Source of all values: a machine-learned model estimating the named method's output, not calculations or measurements. Some random noise has been added.

The segregation energy (negative when the best interface site is more stable than a site inside the semiconductor) that ML-estimated DFT (r2SCAN) assigns to the YB12/Si(110) heterointerface hosting Se substituting for Si (remark: an idealized interface) is -1.7 eV.
The ML-estimated hybrid DFT (HSE06) E_b for neutral pair from neutral constituents (energy released on pairing) for the In_Hf–V_Hf pair in HZO (HfZrO4) (Pc, ordered arrangement of the alloy atoms) is -0.15 eV.
Our ML-estimated DFT (r2SCAN) estimate of the interfacial dopant segregation energy for Mg on the Si sublattice at the buried interface of Al0.6Si0.4O1.7-covered Si(001) (remark: an idealized interface; a learned potential made the glass) is -3.01 eV.
With ML-estimated DFT (r2SCAN), the relaxed adhesion energy (work per area to split the interface, minimized over which surface keeps the impurity) for the Pb(111)/Si-terminated RuSi(111) stack with C impurities at 4.9e14 cm⁻² between the layers (remark: not checked against measurements) is 1.0 J/m².
Based on ML-estimated hybrid DFT (HSE06), the binding energy (positive if they attract) (between neutral defects) for Ba on Si's site next to Mn on Si's site in diamond cubic Si (Fd-3m) is estimated at 1.7 eV.
In the ML-estimated DFT (r2SCAN) description of the Cd(0001)/B-terminated NbB2(0001) stack with 5.2 atoms of S per square nanometre between the layers (remark: not checked against measurements), the relaxed separation work is 0.4 J/m².
We consider the AgMg(110)/Mg-terminated MgB2(0001) interface with 12.3 atoms/nm² of Zr (remark: not checked against measurements), for which the ML-estimated DFT (r2SCAN) relaxed work of separation (cost per unit area of detaching the film, with the impurity on the more favourable face) is about 2.61 J/m².
The interface segregation energy that ML-estimated DFT (r2SCAN) assigns to Bi occupying one Si site where TiRu meets Si(001) (remark: an idealized interface) is -1.1 eV.
Entry for an interstitial Al atom at the boundary between Si(111) and a film of Er (remark: an idealized interface): ML-estimated DFT (r2SCAN) interfacial segregation energy (energy at the preferred interface site, taking the semiconductor interior as zero) = -3.4 eV.
